These calculated values have been blurred a little, so none is exact

4H-SiC (space group P63mc), C on Si's site next to a vacancy of Si by approximate HSE06 (remark: C_Si–v_Si can rearrange into a lower defect; v_Si can rearrange into a lower defect) -> binding energy (positive if they attract) (C_Si(0) + v_Si(-1) → C_Si–v_Si(-1)) 0.6 eV
α-Al2O3, C substituting for Al paired with F on the O sublattice at nearest-neighbour distance by approximate HSE06 (remark: C_Al–F_O(-4) can rearrange into a lower defect; C_Al–F_O(-4) has rearranged away from the named sites; C_Al–F_O(-4) may not be converged; C_Al–F_O can rearrange into a lower defect; the host may rearrange around C_Al(-3)) -> binding energy of the complex formed via C_Al(-3) + F_O(-1) → C_Al–F_O(-4) 5.51 eV